Surrogate-model predictions

rhombohedral RbSmO2(10-14) with a rock-salt InTe(111) overlayer by surrogate r2SCAN+rVV10 (remark: this method failed a lab check: work of separation) => work per unit area to separate the interface into two free surfaces 0.71 J m-2
chalcopyrite ZnSnSb2(100) with a cubic KCl(100) overlayer by surrogate r2SCAN+rVV10 => work per unit area to separate the interface into two free surfaces 0.16 J m-2
orthorhombic RuSb2(010) with a cubic FeRh(110) overlayer by surrogate r2SCAN+rVV10 (remark: this method failed a lab check: work of separation) => work per unit area to separate the interface into two free surfaces 2.25 J m-2
Fm-3m Pt(110) on P213 RuSi(100) by surrogate r2SCAN+rVV10 (remark: this method failed a lab check: work of separation) => work per unit area to separate the interface into two free surfaces 4.11 J m-2
tetragonal ZnSiAs2(100) with a L12 VIr3(110) overlayer by surrogate r2SCAN+rVV10 (remark: this method failed a lab check: work of separation) => work per unit area to separate the interface into two free surfaces 3.13 J m-2
fcc Rh(110) with a hexagonal Ti(0001) overlayer by surrogate r2SCAN+rVV10 => work per unit area to separate the interface into two free surfaces 6.2 J m-2
Fm-3m PtSn2(111) on R-3c Al2O3(01-12) by surrogate r2SCAN+rVV10 (remark: this method failed a lab check: work of separation) => work per unit area to separate the interface into two free surfaces 0.55 J m-2
rhombohedral MgAl2Se4(0001) with a hexagonal Hf5Ge3(0001) overlayer by surrogate r2SCAN+rVV10 (remark: this method failed a lab check: work of separation) => work per unit area to separate the interface into two free surfaces 0.7 J m-2